Machine-learning estimates, not calculations

A15 Cr3Si(100) on top of ε-Cu15Si4(100)
functional: ML-estimated r2SCAN+rVV10
work of separation W_sep: 3.84 J m⁻²

tetragonal NbTe4(110) on top of L12 ScRh3(110)
functional: ML-estimated r2SCAN+rVV10
work of separation W_sep: 2.17 J m⁻²

cubic YPt3(100) on top of tetragonal Ti5Te4(110)
functional: ML-estimated r2SCAN+rVV10
work of separation W_sep: 2.25 J m⁻²

cubic TiW(110) [bcc (110)] on top of tetragonal Nd2O2Te(103)
functional: ML-estimated r2SCAN+rVV10
remark: this method failed a lab check: work of separation
work of separation W_sep: 1.78 J m⁻²